Surrogate-model predictions

Crystal & Functional & Remark & Work of separation [J/m²] \\
\hline
TeO2(100) (P41212) deposited on SrAgP(10-10) (P63/mmc) & ML-estimated r²SCAN+rVV10 & - & 0.84 \\
CaSnF6(01-12) (R-3) deposited on CaCN2(11-20) (R-3m) & ML-estimated r²SCAN+rVV10 & - & 0.98 \\
Ba(110)/Mo2C(111) interface & ML-estimated r²SCAN+rVV10 & this method has passed no lab check, and failed one on pairs that react & 1.93 \\
Co(100) (Fm-3m) deposited on PaAs2(001) (P4/nmm) & ML-estimated r²SCAN+rVV10 & - & 3 \\
YCu5(11-21) (P6/mmm) deposited on Nb2AlC(0001) (P63/mmc) & ML-estimated r²SCAN+rVV10 & - & 3.92 \\
Al(001) on W2C(111) (ζ-Fe2N structure) & ML-estimated r²SCAN+rVV10 & this method has passed no lab check, and failed one on pairs that react & 3.21 \\
Na(100) (Im-3m) deposited on PtGe(011) (Pnma) & ML-estimated r²SCAN+rVV10 & - & 1.55 \\
C(0001) (P63/mmc) deposited on Rh(111) (Fm-3m) & ML-estimated r²SCAN+rVV10 & - & 0.7 \\
Ti3AlC2(0001) (P63/mmc) deposited on CdZnTe2(100) (P-4m2) [zincblende (110)] & ML-estimated r²SCAN+rVV10 & this method failed a lab check: work of separation & 2.3 \\
Rh(111) (Fm-3m) deposited on Ca3SnO(100) (Pm-3m) & ML-estimated r²SCAN+rVV10 & this method failed a lab check: work of separation & 1.5 \\
NbPd3(001) (I4/mmm) deposited on PtCoO2(0001) (R-3m) & ML-estimated r²SCAN+rVV10 & - & 6.53 \\
Cd(0001)/CaF2(111) interface & ML-estimated r²SCAN+rVV10 & this method failed a lab check: a work of adhesion's change between two substrates & 0.33 \\